# Surrogate-model predictions for real and hypothetical materials (not first-principles results)

We ran ML-r2SCAN on La2SnO in Pnma, #62 and found that its bulk/shear modulus ratio is 2.11.